Rough figures, taken from calculations and perturbed at random.

In the approximate dielectric-dependent hybrid+SOC description of β-Al0.75Ga1.25O3/β-Al1.25Ga0.75O3 on β-Al0.75Ga1.25O3(010) (remark: this method failed a lab check: barrier for holes), the hole barrier from the first layer into the second is about 0.02 eV.
The predicted electron barrier from the lower sheet into the upper for Mo0.25W0.75S2/In2Se3-oct bilayer, using approximate r2SCAN+rVV10 with HSE06 band edges, is 1.67 eV.
For Ge at the Y position in cubic Y2O3 (Ia-3, #206) (remark: some electrons of Ge_Y(-2) may be the host's own), the transition level above valence band (-1/-2) expected from approximate r2SCAN meta-GGA is 4.38 eV.
[approximate HSE06+SOC] The hole barrier from the first layer into the second for the In0.6875Ga0.3125As0.25Sb0.75–InAs0.625Sb0.375 heterointerface on a (001) In0.1875Al0.8125Sb substrate (remark: a layer has next to no gap) is about 0.2 eV.
The work of separation that approximate r2SCAN+rVV10 assigns to orthorhombic AlInN2(010) [wurtzite (10-10)] with a hexagonal WN(10-10) overlayer (remark: this method failed a lab check: work of separation) is about 1.42 J/m².
